Estimates for ideal, clean interfaces

Q: What does surrogate r²SCAN+rVV10 give for Pm-3m HfIr3(100) on P4/nmm LiOH(001) (remark: this method failed a lab check: work of separation)?
A: The work of separation is 0.83 J/m².